Estimates for ideal, clean interfaces

| formula | functional | remark | work of separation W$_{sep}$ [J m⁻²] |
|---|---|---|---|
| Fm-3m Co(110) on Pnnm FeP2(010) | ML-r²SCAN+rVV10 | this method failed a lab check: work of separation | 3.37 |
| I4/mcm W2B(101) on R-3c LaCuO3(01-12) | ML-r²SCAN+rVV10 | - | 5.63 |
| PdSi(101)/ThNi$_{2}$(0001) | ML-r²SCAN+rVV10 | - | 3.49 |
| FePd(101)/Ba$_{2}$ZnN$_{2}$(110) | ML-r²SCAN+rVV10 | this method failed a lab check: work of separation | 1.57 |
| tetragonal YSi$_{2}$(001)/VN(100) | ML-r²SCAN+rVV10 | - | 1.79 |
| Ta$_{2}$C(10$\bar{1}$0)/Nb$_{2}$C(201) | ML-r²SCAN+rVV10 | - | 6.22 |
| Ti$_{2}$O$_{3}$(0001)/TlBiTe$_{2}$(0001) | ML-r²SCAN+rVV10 | this method failed a lab check: work of separation | 0.54 |
| CuAu(101) coating on corundum-type In$_{2}$O$_{3}$(11$\bar{2}$0) | ML-r²SCAN+rVV10 | this method failed a lab check: a work of adhesion's change between two substrates | 1.19 |
| β-Co(100)/Ta$_{2}$AlC(0001) | ML-r²SCAN+rVV10 | - | 5.32 |
| CuAl(001)/Ag(100) | ML-r²SCAN+rVV10 | - | 2.64 |
| Pnma ZrPtGe(001) on R3m GeTe(11-20) | ML-r²SCAN+rVV10 | this method failed a lab check: work of separation | 1.57 |
| cubic La(111)/PrMg(111) | ML-r²SCAN+rVV10 | - | 1.72 |
| TaTe$_{4}$(100)/KYS$_{2}$(0001) | ML-r²SCAN+rVV10 | this method failed a lab check: work of separation | 0.3 |
| Fd-3m Si(100) on F-43m SiGe(110) | ML-r²SCAN+rVV10 | - | 2.69 |
| HfS$_{2}$(0001)/BP(111)B | ML-r²SCAN+rVV10 | - | 0.4 |
| Fm-3m Al(111) on R-3m Bi2Te2Se(0001) | ML-r²SCAN+rVV10 | this method failed a lab check: work of separation | 0.47 |
| TiRu(110)/RbTbSe$_{2}$(10$\bar{1}$4) | ML-r²SCAN+rVV10 | this method failed a lab check: work of separation | 1.49 |
| CaTi$_{2}$O$_{4}$(010)/LaYO$_{3}$(110) | ML-r²SCAN+rVV10 | this method failed a lab check: work of separation | 2.11 |
| YGe$_{3}$(010)/CaZn$_{2}$P$_{2}$(0001) | ML-r²SCAN+rVV10 | this method failed a lab check: work of separation | 1.43 |
| Ag(111) coating on KMgF$_{3}$(110) | ML-r²SCAN+rVV10 | this method failed a lab check: a work of adhesion's change between two substrates | 0.42 |
| Ho(0001)/Mo$_{2}$C(101) | ML-r²SCAN+rVV10 | - | 4.08 |
| NbAs(103)/Ti$_{5}$Si$_{3}$(10$\bar{1}$0) | ML-r²SCAN+rVV10 | - | 3.41 |
| Ir$_{3}$Ge$_{7}$(100)/BiOF(001) | ML-r²SCAN+rVV10 | this method failed a lab check: work of separation | 0.47 |
| MnPt(101)/Li$_{2}$O(111) | ML-r²SCAN+rVV10 | this method failed a lab check: work of separation | 0.99 |